# Output of a DFT surrogate (not calculations)

| Formula | Space group | System | Method | Surface energy [J/m²] |
|---|---|---|---|---|
| MgIn2SiN4 | I-4 | (112) surface | ML-r²SCAN+rVV10 | 2.4 |
| BiCa2NbO6 | R3 | (11-20) face | ML-r²SCAN+rVV10 | 1.1 |
| CsGaSb2 | R-3m | (01-12) face | ML-r²SCAN | 0.2 |
| Br6SiY4 | Pbam | (130) face | ML-r²SCAN+rVV10 | 0.3 |
| ordered NiTe1.5Se1.5 | P21 | (102) face | ML-r²SCAN+rVV10 | 0.4 |
| Y3Ge2 | P4/mbm | (210) surface | ML-r²SCAN | 1.3 |
| H6Nb2NiSn | I4/mmm | (001) face | ML-r²SCAN | 0.7 |
| cubic spinel cadmium orthogermanate | - | (110) face | ML-r²SCAN | 1.1 |